Surrogate-model predictions

ZrN, K(Zr) diffusing via V(Zr), rock-salt | surrogate r2SCAN | migration barrier: 3.36 eV
monoclinic HfO2, complex of Mg substituting for Hf and Na at a Hf site | surrogate HSE06 (remark: shallow levels aren't counted) | (-3/-5) level measured from the valence band maximum: 2.46 eV
α-Al2O3, first-neighbour pair formed by the F_i defect and substitutional As on the O site | estimated HSE06 (remark: shallow levels aren't counted) | transition level above valence band (+2/+1): 2.18 eV
BAs (F-43m), Ti atom at an interstitial site in the +4 charge state, zinc-blende | estimated HSE06 | energy barrier for diffusion (excluding formation): 2.9 eV
rutile GeO2, complex of Cl substituting for O and interstitial F at nearest-neighbour separation | ML-estimated HSE06 | binding energy (positive if they attract) (Cl_O(+1) + F_i(+1) → Cl_O–F_i(+2)): 0.05 eV
cubic Y2O3 (Ia-3), Cu_Y-Be_i pair | ML-predicted HSE06 | reaction energy gain for Cu_Y(-2) + Be_i(0) → Cu_Y–Be_i(-2): 0.99 eV
SrTiO3 (I4/mcm), Nb_i in the +2 charge state, tetragonal | estimated HSE06 | diffusion barrier: 2.1 eV
rutile (TiO2), germanium on the titanium site next to strontium on the titanium site | surrogate HSE06 | energy gain upon Ge_Ti(0) + Sr_Ti(0) → Ge_Ti–Sr_Ti(0): 0.31 eV
wurtzite AlN, Hf atom at an interstitial site [+2] | ML-predicted r2SCAN | migration energy: 1.95 eV
InGaZnO4 (P2/m), Cd_Ga-Hf_In pair, an ordered alloy | ML-predicted HSE06 (remark: shallow levels aren't counted) | location of ε(+1/0) above the valence band edge: 0.38 eV
tetragonal SnO, one Ta atom in place of a host Sn atom with Ag occupying one Sn site as its nearest neighbour | ML-estimated HSE06 | stabilization energy of the pair in Ag_Sn(0) + Ta_Sn(+1) → Ag_Sn–Ta_Sn(+1): 0.22 eV
h-BN, substitutional F on the N site as a nearest neighbour of a vacancy on the B sublattice | ML-predicted HSE06 (remark: shallow levels aren't counted) | transition level above valence band (+1/0): 2.47 eV
SiC (P63mc), vanadium migration by the interstitial mechanism, 4H, charge +2 | ML-predicted DFT-r2SCAN | migration barrier: 3.14 eV
silicon, Ti_Si bound to a nearest-neighbour Si vacancy, q = -1 | estimated HSE06 | migration barrier: 1.93 eV
β-Ga2O3 (C2/m), Mo on Ga's site next to S on O's site | ML-HSE06 (remark: shallow levels aren't counted) | energy of the +6/+5 transition above the valence band top: 0.48 eV
alpha-quartz SiO2, interstitial vanadium next to aluminum replacing silicon | surrogate hybrid DFT (HSE06) | complex binding energy (energy cost of separating the pair) for Al_Si^{-} + vanadium_i^{0} → (Al_Si–vanadium_i)^{-}: 0.33 eV
bixbyite In2O3 (Ia-3), Si_O-Cu_i complex | surrogate HSE06 | complex binding energy, Si_O(-1) + Cu_i(+1) → Si_O–Cu_i(0): 1.17 eV
zinc-blende GaSb, N substituting for Sb paired with N on the Sb site | estimated HSE06 (remark: shallow levels aren't counted) | 0/-2 level, VBM-referenced: 0.74 eV
bixbyite Sc2O3, vacancy-mediated Re_Sc (V_Sc partner) in charge state -3 | ML-predicted r2SCAN | activation energy for migration: 3.11 eV
Hf0.5Zr0.5O2 in hafnia's polar orthorhombic form, with Hf and Zr in alternate (001) planes, Sc occupying one Zr site with substitutional Be on the Hf site as its nearest neighbour | surrogate HSE06 | pair binding energy at total charge +1: 1.13 eV
monoclinic ZrO2 (P21/c), nearest-neighbour pair of the F_i defect and S on the O sublattice | surrogate HSE06 | binding energy with pair and constituents neutral: 1.32 eV
wurtzite GaN (P63mc), interstitial Ga atom in the first coordination shell of the Y-on-Ga substitution | ML-predicted HSE06 | binding energy for E_F pinned at the valence band's top: 1 eV
C (Fd-3m), S_C-Mn_i pair | estimated HSE06 | binding energy of the complex formed via S_C(0) + Mn_i(0) → S_C–Mn_i(0): 3.07 eV
wurtzite ZnO, single Re atom replacing Zn and Sn at a site normally held by Zn side by side | ML-predicted HSE06 | binding energy for E_F pinned at mid-gap: -1.5 eV